Product: Mg0.91Fe0.09O
ML-estimated compression modulus: 148 GPa